Estimated by a model fitted to DFT

According to estimated r2SCAN+rVV10, P63/mmc MnBi(10-10) on Pnma Ir2Si(010) has a work of separation of 2.35 J/m².